Machine-learning estimates, not calculations

## GaS(0001) covered by Na₃OCl(110)
ML-predicted r2SCAN+rVV10 results
work per unit area to separate the interface into two free surfaces: 0.3 J m⁻²

## TcP₃(100) covered by Co₂Al₉(011)
ML-predicted r2SCAN+rVV10 results
remark: this method failed a lab check: work of separation
work per unit area to separate the interface into two free surfaces: 2.5 J m⁻²

## MgSe(100) covered by Ni₃Ge(110)
ML-predicted r2SCAN+rVV10 results
remark: this method failed a lab check: work of separation
work per unit area to separate the interface into two free surfaces: 1.73 J m⁻²

## Ir(100) covered by YGe(001)
ML-predicted r2SCAN+rVV10 results
work per unit area to separate the interface into two free surfaces: 4.09 J m⁻²

## ZrW₂(110) covered by Ru₂Si(001)
ML-predicted r2SCAN+rVV10 results
work per unit area to separate the interface into two free surfaces: 5.74 J m⁻²

## SrMg₂Sb₂(0001) covered by ZrC(100)
ML-predicted r2SCAN+rVV10 results
remark: this method failed a lab check: work of separation
work per unit area to separate the interface into two free surfaces: 0.99 J m⁻²

## Na₂Te(111) covered by Y₅Si₃(0001)
ML-predicted r2SCAN+rVV10 results
remark: this method failed a lab check: work of separation
work per unit area to separate the interface into two free surfaces: 0.93 J m⁻²

## I4/mcm Ir3Si(001) on I4/mmm In(101)
ML-predicted r2SCAN+rVV10 results
work per unit area to separate the interface into two free surfaces: 3.5 J m⁻²

## tetragonal GeO₂(110) covered by AuSn₄(001)
ML-predicted r2SCAN+rVV10 results
remark: this method failed a lab check: work of separation
work per unit area to separate the interface into two free surfaces: 0.74 J m⁻²

## Ru₇B₃(101̄0) covered by TaB(010)
ML-predicted r2SCAN+rVV10 results
work per unit area to separate the interface into two free surfaces: 5.43 J m⁻²

## PbF₂(111) covered by hexagonal MoS₂(0001)
ML-predicted r2SCAN+rVV10 results
work per unit area to separate the interface into two free surfaces: 0.29 J m⁻²

## Al(001) on ZnTiO3(0001) (ilmenite structure)
ML-predicted r2SCAN+rVV10 results
remark: this method failed a lab check: a work of adhesion's change between two substrates
reversible work per unit area to separate the interface into two free surfaces: 1.06 J m⁻²

## Fddd TiGe2(111) on I4/mcm Co2B(101)
ML-predicted r2SCAN+rVV10 results
work per unit area to separate the interface into two free surfaces: 3.51 J m⁻²

## P63/mmc NiSb(10-11) on R-3m Y2C(0001)
ML-predicted r2SCAN+rVV10 results
work per unit area to separate the interface into two free surfaces: 2.67 J m⁻²

## Ir(111)/TaN-terminated Ta₂N(1̄21̄1)
ML-predicted r2SCAN+rVV10 results
remark: this method has passed no lab check, and failed one on pairs that react
reversible work per unit area to separate the interface into two free surfaces: 5.24 J m⁻²

## CuZn(110)/Hf-terminated HfB₂(0001)
ML-predicted r2SCAN+rVV10 results
remark: this method has passed no lab check, and failed one on pairs that react
reversible work per unit area to separate the interface into two free surfaces: 3.82 J m⁻²

## Pm-3m Ti3AlN(100) on I4/mmm TiH2(112)
ML-predicted r2SCAN+rVV10 results
work per unit area to separate the interface into two free surfaces: 2.48 J m⁻²

## BaZrO₃(100) covered by LaOF(101)
ML-predicted r2SCAN+rVV10 results
work per unit area to separate the interface into two free surfaces: 1.22 J m⁻²

## Pm-3m SrTl(110) on Pnnm PtO2(010)
ML-predicted r2SCAN+rVV10 results
remark: this method failed a lab check: work of separation
work per unit area to separate the interface into two free surfaces: 3.87 J m⁻²

## Ni(001) on HfSiO4(100) (zircon structure)
ML-predicted r2SCAN+rVV10 results
remark: this method failed a lab check: a work of adhesion's change between two substrates
reversible work per unit area to separate the interface into two free surfaces: 1.26 J m⁻²

## CuZn(110)/MgO(001)
ML-predicted r2SCAN+rVV10 results
remark: this method failed a lab check: a work of adhesion's change between two substrates
reversible work per unit area to separate the interface into two free surfaces: 0.64 J m⁻²

## SrCaGe(001) covered by Na₃P(0001)
ML-predicted r2SCAN+rVV10 results
work per unit area to separate the interface into two free surfaces: 0.87 J m⁻²

## Lu₂Sn₂O₇(110) covered by InP(110)
ML-predicted r2SCAN+rVV10 results
work per unit area to separate the interface into two free surfaces: 0.87 J m⁻²

## BaNb₂O₆(001) covered by Pt₂Si(100)
ML-predicted r2SCAN+rVV10 results
remark: this method failed a lab check: work of separation
work per unit area to separate the interface into two free surfaces: 1.05 J m⁻²

## Pb(001)/NaCl(001)
ML-predicted r2SCAN+rVV10 results
remark: this method failed a lab check: a work of adhesion's change between two substrates
reversible work per unit area to separate the interface into two free surfaces: 0.23 J m⁻²

## Co₂FeGa(111) covered by PtGe(011)
ML-predicted r2SCAN+rVV10 results
work per unit area to separate the interface into two free surfaces: 3.3 J m⁻²

## Be(0001)/Ca-terminated CaTiO₃(010)
ML-predicted r2SCAN+rVV10 results
remark: this method failed a lab check: a work of adhesion's change between two substrates
reversible work per unit area to separate the interface into two free surfaces: 1.13 J m⁻²

## TeO₂(101) covered by BeSiN₂(010)
ML-predicted r2SCAN+rVV10 results
work per unit area to separate the interface into two free surfaces: 2.33 J m⁻²

## Bi₂Te₂Se(0001) covered by SrCuAs(0001)
ML-predicted r2SCAN+rVV10 results
work per unit area to separate the interface into two free surfaces: 0.82 J m⁻²

## Fm-3m Cu(100) on Pm-3m ZrRu(100)
ML-predicted r2SCAN+rVV10 results
work per unit area to separate the interface into two free surfaces: 3.5 J m⁻²

## TmAu(100) covered by ThRh₃(111)
ML-predicted r2SCAN+rVV10 results
work per unit area to separate the interface into two free surfaces: 3.51 J m⁻²

## Fm-3m PtIn2(110) on Fd-3m Si(110)
ML-predicted r2SCAN+rVV10 results
remark: this method failed a lab check: work of separation
work per unit area to separate the interface into two free surfaces: 2.12 J m⁻²